{"compound": "amorphous Ti52Co48 oxide", "method": "ML-r²SCAN+rVV10", "remark": "a learned potential made the glass", "Young's modulus [GPa]": 117}
{"compound": "amorphous In0.62Ga0.17Zn0.13Sn0.08O1.475", "method": "ML-r²SCAN+rVV10", "remark": "a learned potential made the glass", "Young's modulus [GPa]": 110}
{"compound": "amorphous Ge0.26Si0.13Se0.21S0.4", "method": "ML-r²SCAN+rVV10", "remark": "a learned potential made the glass", "Young's modulus [GPa]": 20}
{"compound": "amorphous Hf0.43Ga0.26Nb0.19Si0.12O1.965", "method": "ML-r²SCAN+rVV10", "remark": "a learned potential made the glass", "Young's modulus [GPa]": 109}
{"compound": "amorphous PZrAlOxNy (P:Zr:Al = 44:37:19, O:N = 71:29)", "method": "ML-r²SCAN+rVV10", "remark": "a learned potential made the glass", "Young's modulus [GPa]": 116}
{"compound": "amorphous Zr33Bi29Mg25Ga13 oxide", "method": "ML-r²SCAN+rVV10", "remark": "a learned potential made the glass", "Young's modulus [GPa]": 89}
{"compound": "amorphous Ti0.58La0.25Te0.17O1.875", "method": "ML-r²SCAN+rVV10", "remark": "a learned potential made the glass", "Young's modulus [GPa]": 88}
{"compound": "amorphous Si0.4Te0.35S0.25", "method": "ML-r²SCAN+rVV10", "remark": "a learned potential made the glass", "Young's modulus [GPa]": 20}
{"compound": "amorphous Nb0.21C0.58N0.21 (ρ = 2.791 g/cm³)", "method": "ML-r²SCAN+rVV10", "remark": "a learned potential made the glass", "Young's modulus [GPa]": 342}
{"compound": "amorphous Sn58Al31In11 oxide", "method": "ML-r²SCAN+rVV10", "remark": "a learned potential made the glass", "Young's modulus [GPa]": 139}
{"compound": "amorphous In0.16Ga0.13Sb0.12Se0.59", "method": "ML-r²SCAN+rVV10", "remark": "a learned potential made the glass", "Young's modulus [GPa]": 29}
{"compound": "amorphous Te0.52Si0.31B0.17O1.915", "method": "ML-r²SCAN+rVV10", "remark": "a learned potential made the glass", "Young's modulus [GPa]": 49}
{"compound": "amorphous Zn0.48La0.45In0.07O1.26", "method": "ML-r²SCAN+rVV10", "remark": "a learned potential made the glass", "Young's modulus [GPa]": 81}
{"compound": "amorphous Si-B-Al-O (cation ratio Si:B:Al = 48:34:18)", "method": "ML-r²SCAN+rVV10", "remark": "a learned potential made the glass", "Young's modulus [GPa]": 54}
{"compound": "amorphous Nb0.38Si0.62 (ρ = 2.442 g/cm³)", "method": "ML-r²SCAN+rVV10", "remark": "a learned potential made the glass", "Young's modulus [GPa]": 166}
{"compound": "amorphous Se0.94S0.06", "method": "ML-r²SCAN+rVV10", "remark": "a learned potential made the glass", "Young's modulus [GPa]": 11}